Machine-learning estimates, not calculations

We ran ML-estimated DFT-r2SCAN on vacancy-mediated F diffusion on the Co sublattice in hcp cobalt and found that its migration barrier is 0.71 eV.

We ran ML-estimated DFT-HSE06 on Pd$_{i}$ diffusion in monoclinic hafnium dioxide (net charge +4) and found that its migration barrier is 3.39 eV.

When vacancy-mediated Co diffusion on the Si sublattice in 4H-silicon carbide (singly negative) is calculated with ML-DFT-r2SCAN, the migration barrier is 3.67 eV.

When Mn$_{i}$ diffusion in wurtzite aluminum nitride (doubly positive) is calculated with ML-DFT-r2SCAN, the migration barrier is 1.8 eV.

We ran ML-estimated DFT-r2SCAN on W migration by the interstitial mechanism in LiTaO3 in R3c (rhombohedral, charge +2) and found that its migration barrier is 2.29 eV.

When interstitial vanadium diffusion in α-quartz silicon dioxide (net charge 0) is calculated with ML-DFT-r2SCAN, the migration barrier is 0.92 eV.

When vacancy-mediated Ca diffusion on the Zr sublattice in monoclinic zirconium oxide (net charge -6) is calculated with ML-estimated DFT-r2SCAN, the migration barrier is 2.57 eV.

We ran surrogate DFT-r2SCAN on Ca migration by the interstitial mechanism in CdTe in F-43m (zinc-blende, charge +2) and found that its migration barrier is 0.94 eV.

We ran ML-DFT-r2SCAN on vacancy-mediated Au diffusion on the N sublattice in WC-type tantalum mononitride and found that its migration barrier is 4.79 eV.

When vacancy-mediated As diffusion on the Ru sublattice in hcp ruthenium metal is calculated with estimated DFT-r2SCAN, the migration barrier is 1.94 eV.

When vacancy-mediated Au diffusion on the Ag sublattice in fcc elemental silver is calculated with ML-estimated DFT-r2SCAN, the migration barrier is 0.74 eV.

When O migration by the vacancy mechanism in YF3 in Pnma (orthorhombic, on F's site, paired with a vacancy of F, charge +2) is calculated with estimated DFT-r2SCAN, the migration barrier is 0.61 eV.

We ran estimated DFT-r2SCAN on Si$_{i}$ diffusion in fluorite-type calcium fluoride (net charge 0) and found that its migration barrier is 0.78 eV.

When Pd migration by the interstitial mechanism in C in Fd-3m (diamond-cubic, charge +1) is calculated with ML-estimated DFT-r2SCAN, the migration barrier is 2.57 eV.

When interstitial vanadium diffusion in rutile stannic oxide (net charge +5) is calculated with ML-DFT-HSE06, the migration barrier is 0.69 eV.

We ran surrogate DFT-r2SCAN on Mn$_{i}$ diffusion in β-silicon nitride (singly positive) and found that its migration barrier is 0.22 eV.

We ran ML-estimated DFT-HSE06 on vacancy-mediated W diffusion on the Ge sublattice in diamond-cubic germanium (net charge 0) and found that its migration barrier is 1.77 eV.

We ran surrogate DFT-r2SCAN on Br$_{i}$ diffusion in rutile germanium oxide (singly negative) and found that its migration barrier is 0.54 eV.

We ran estimated DFT-HSE06 on Al$_{i}$ diffusion in ordered ferroelectric HZO (singly negative) and found that its migration barrier is 1.52 eV.

When Bi$_{i}$ diffusion in hexagonal boron nitride (singly negative) is calculated with surrogate DFT-r2SCAN, the migration barrier is 0.38 eV.

We ran ML-DFT-r2SCAN on Zr$_{i}$ diffusion in zinc-blende indium(III) phosphide (singly positive) and found that its migration barrier is 1.65 eV.

When Zr$_{i}$ diffusion in orthorhombic disilicon dinitride oxide (net charge 0) is calculated with ML-predicted DFT-HSE06, the migration barrier is 0.95 eV.

We ran surrogate DFT-r2SCAN on Re migration by the interstitial mechanism in MoS2 in P63/mmc (bulk 2H, charge +3) and found that its migration barrier is 1.4 eV.

When Co$_{i}$ diffusion in rhombohedral lanthanum aluminum oxide (singly positive) is calculated with surrogate DFT-HSE06, the migration barrier is 2.14 eV.

We ran estimated DFT-r2SCAN on Re migration by the vacancy mechanism in YOF in R-3m (rhombohedral, on Y's site, paired with a vacancy of Y, charge -1) and found that its migration barrier is 3.57 eV.

When Mn migration by the interstitial mechanism in GaSb in F-43m (zinc-blende, charge 0) is calculated with ML-DFT-r2SCAN, the migration barrier is 0.4 eV.

When Au$_{i}$ diffusion in zinc-blende ZnSe (singly negative) is calculated with surrogate DFT-HSE06, the migration barrier is 0.78 eV.

When vacancy-mediated W diffusion on the Ga sublattice in zinc-blende gallium(III) phosphide (doubly negative) is calculated with ML-estimated DFT-r2SCAN, the migration barrier is 2.44 eV.

When Mo migration by the interstitial mechanism in SnO in P4/nmm (tetragonal, charge +3) is calculated with ML-DFT-HSE06, the migration barrier is 1.15 eV.

We ran surrogate DFT-r2SCAN on vacancy-mediated Mn diffusion on the Mg sublattice in rock-salt magnesia (triply positive) and found that its migration barrier is 3.18 eV.

We ran ML-estimated DFT-HSE06 on Mo$_{i}$ diffusion in bixbyite scandium(III) oxide (triply positive) and found that its migration barrier is 2.33 eV.

When vacancy-mediated Si diffusion on the Zn sublattice in zinc-blende ZnS (doubly negative) is calculated with surrogate DFT-HSE06, the migration barrier is 1.99 eV.